Properties predicted by machine learning for possibly hypothetical materials (not first-principles results):

Ru$_2$Zn$_2$Ba$_2$O (No. 113) by ML-HSE → predicted bandgap 0.0 eV
MnBa$_3$N$_4$ (No. 31) by ML-HSE → predicted bandgap 0.7 eV
V$_2$ScO$_4$ (No. 160) by ML-HSE → predicted bandgap 1.2 eV
CuAcSbH (No. 156) by ML-HSE → predicted bandgap 0.8 eV
SnZr$_2$Li$_6$N$_6$ (No. 164) by ML-HSE → predicted bandgap 3.0 eV
InLi$_2$SbC$_2$ (No. 122) by ML-DD-r2SCANH with spin-orbit coupling → predicted bandgap 1.1 eV
HoNp2BO8 (P321) by ML-HSE (remark: 4f levels left out) → predicted bandgap 2.9 eV
C$_{24}$H$_{26}$Cl$_2$CuN$_4$O$_{16}$ (No. 2) by ML-HSE → predicted bandgap 3.7 eV
Bi$_2$Zr$_8$S (No. 12) by ML-HSE → predicted bandgap 0.0 eV
Na3Fe5O12 (I41/acd) by ML-HSE → predicted bandgap 0.3 eV
WPtAs$_2$O$_8$ (No. 12) by ML-HSE → predicted bandgap 2.0 eV
SnF2 (P41212) by ML-HSE06+D3 → predicted bandgap 4.4 eV